Estimated by a model fitted to DFT

ML-HSE06 run on sapphire (Al2O3), Ca on Al's site next to Lu on Al's site (remark: shallow levels aren't counted) finished: +1/0 charge-state transition energy above the VBM = 0.62 eV
surrogate HSE06 run on wurtzite GaN, Re on the Ga site paired with a V_N vacancy (remark: shallow levels aren't counted) finished: ε(+3/+2) above the valence band maximum = 0.85 eV
ML-predicted HSE06 run on 2H-MoS2 (space group P63/mmc), Nb at a site normally held by Mo with one Lu atom in place of a host Mo atom as its nearest neighbour (remark: shallow levels aren't counted) finished: -1/-2 thermodynamic level (from VBM) = 0.4 eV
estimated HSE06 run on C-type Y2O3, complex of Ga substituting for Y and a Ni interstitial (remark: shallow levels aren't counted) finished: energy of the 0/-2 transition above the valence band top = 4.93 eV
ML-predicted HSE06 run on α-quartz SiO2 (space group P3221), nearest-neighbor pair of interstitial O and C at an O site (remark: shallow levels aren't counted) finished: +2/+1 ionization level above the VBM = 1.81 eV
ML-estimated HSE06 run on m-HfO2, N atom occupying an O site paired with substitutional Sn on the Hf sublattice (remark: shallow levels aren't counted) finished: location of ε(+3/+2) above the valence band edge = 1.4 eV
ML-HSE06 run on 4H-SiC, complex of antimony replacing a silicon atom and a F_i interstitial (remark: shallow levels aren't counted) finished: E(+2/0) − E_VBM = 0.41 eV
estimated HSE06 run on baddeleyite (ZrO2), vacancy of O next to interstitial Cu (remark: shallow levels aren't counted) finished: position of the +4/+3 level above the VBM = 1.66 eV
ML-predicted DFT-HSE06 run on diamond cubic Si (space group Fd-3m), interstitial Cu next to interstitial vanadium (V, which isn't a vacancy) (remark: shallow levels aren't counted) finished: (+/0) level relative to the valence band maximum = 0.69 eV
ML-predicted HSE06 run on InGaZnO4 (space group P2/m), Ga monovacancy immediately neighbouring a vacant In site, an ordered alloy (remark: shallow levels aren't counted) finished: thermodynamic charge transition level (-3/-6) from the valence band = 2.56 eV
ML-HSE06 run on wurtzite AlN, calcium on the aluminum site next to a tungsten atom occupying an aluminum site (remark: shallow levels aren't counted) finished: ε(+2/+1) referenced to the valence band edge = 2.12 eV
ML-HSE06 run on cubic BN, P on B's site next to P on N's site (remark: shallow levels aren't counted) finished: ε(+2/0) above the valence band maximum = 3.99 eV